Approximate values from a learned model for known or invented materials

| Formula | Theory | Remark | Result |
|---|---|---|---|
| In0.8125Al0.1875As0.875Sb0.125/Hg0.4375Cd0.5625Se on ZnTe(001) | ML-HSE06 + spin-orbit coupling | this method failed a lab check | valence band discontinuity ΔE$_{v}$ (positive if higher in In$_{0.8125}$Al$_{0.1875}$As$_{0.875}$Sb$_{0.125}$) 0.5 eV |
| junction between Ge and SiGe (Ge fraction 0.34375), (001) orientation, at the in-plane lattice constant of Si$_{0.71875}$Ge$_{0.28125}$ | ML-HSE06 + spin-orbit coupling | this method failed a lab check | valence band discontinuity ΔE$_{v}$ (positive if higher in Ge) 0.7 eV |
| junction between AlGaAs (Al fraction 0.4375) and Al$_{0.6875}$Ga$_{0.3125}$As$_{0.5625}$P$_{0.4375}$, (001) orientation, at the in-plane lattice constant of GaAs | ML-HSE06 + spin-orbit coupling | this method failed a lab check | valence band discontinuity ΔE$_{v}$ (positive if higher in Al$_{0.4375}$Ga$_{0.5625}$As) 0.3 eV |
| junction between GaAs and SiGe (Ge fraction 0.28125), (001) orientation, at the in-plane lattice constant of GaAs | ML-HSE06 + spin-orbit coupling | this method failed a lab check | valence band discontinuity ΔE$_{v}$ (positive if higher in GaAs) -0.1 eV |
| junction between AlGaSb (Al fraction 0.9375) and InAs, (001) orientation, at the in-plane lattice constant of In$_{0.25}$Al$_{0.75}$As | ML-HSE06 + spin-orbit coupling | this method failed a lab check | valence band discontinuity ΔE$_{v}$ (positive if higher in Al$_{0.9375}$Ga$_{0.0625}$Sb) 0.4 eV |
| Al0.3125Ga0.6875N/In0.1875Al0.4375Ga0.375N on GaN(0001) | ML-HSE06 + spin-orbit coupling | this method failed a lab check | valence band discontinuity ΔE$_{v}$ (positive if higher in Al$_{0.3125}$Ga$_{0.6875}$N) -0.1 eV |
| junction between Cd$_{0.8125}$Mg$_{0.1875}$Se$_{0.375}$Te$_{0.625}$ and CdSeTe (Te fraction 0.625), (001) orientation, at the in-plane lattice constant of CdTe | ML-HSE06 + spin-orbit coupling | this method failed a lab check | valence band discontinuity ΔE$_{v}$ (positive if higher in Cd$_{0.8125}$Mg$_{0.1875}$Se$_{0.375}$Te$_{0.625}$) -0.1 eV |
| junction between MgZnO (Mg fraction 0.1875) and In$_{0.25}$Al$_{0.5}$Ga$_{0.25}$N, (0001) orientation, at the in-plane lattice constant of Al$_{0.0625}$Ga$_{0.9375}$N | ML-HSE06 + spin-orbit coupling | this method failed a lab check | valence band discontinuity ΔE$_{v}$ (positive if higher in Mg$_{0.1875}$Zn$_{0.8125}$O) 0.0 eV |
| junction between InGaAs (In fraction 0.5625) and AlAsP (P fraction 0.625), (001) orientation, at the in-plane lattice constant of GaAs | ML-HSE06 + spin-orbit coupling | this method failed a lab check | valence band discontinuity ΔE$_{v}$ (positive if higher in In$_{0.5625}$Ga$_{0.4375}$As) 1.0 eV |
| junction between MgS and In$_{0.25}$Al$_{0.75}$As$_{0.375}$P$_{0.625}$, (001) orientation, at the in-plane lattice constant of InP | ML-HSE06 + spin-orbit coupling | this method failed a lab check | valence band discontinuity ΔE$_{v}$ (positive if higher in MgS) -1.9 eV |
| junction between AlAsSb (Sb fraction 0.25) and InAlAs (In fraction 0.4375), (001) orientation, at the in-plane lattice constant of InP | ML-HSE06 + spin-orbit coupling | this method failed a lab check | valence band discontinuity ΔE$_{v}$ (positive if higher in AlAs$_{0.75}$Sb$_{0.25}$) 0.1 eV |
| In0.125Al0.5625Ga0.3125Sb/In0.3125Al0.6875As0.5625Sb0.4375 on GaAs(001) | ML-HSE06 + spin-orbit coupling | this method failed a lab check | valence band discontinuity ΔE$_{v}$ (positive if higher in In$_{0.125}$Al$_{0.5625}$Ga$_{0.3125}$Sb) 0.6 eV |